Machine-learning estimates, not calculations

formula & space group & case & method & remark & result \\
\hline
m-HfO2 & - & (Ca_{Hf} + Mo_{Hf}) complex & estimated HSE06 hybrid DFT & - & pair binding energy for neutral pair from neutral constituents (energy cost of separating the pair) 4.53 eV \\
diamond cubic Si & Fd-3m & P on Si's site next to interstitial Si & estimated HSE06 hybrid DFT & - & pair binding energy for neutral pair from neutral constituents (energy cost of separating the pair) 1.24 eV \\
α-Al2O3 & R-3c & Sb on Al's site next to interstitial Cu & ML-HSE06 hybrid DFT & shallow levels aren't counted & (-1/-3) thermodynamic transition level above the valence band edge 7.75 eV \\
C & Fd-3m & Hf on C's site next to Si on C's site & estimated HSE06 hybrid DFT & - & pair binding energy for EF at the CBM (energy cost of separating the pair) -2.34 eV \\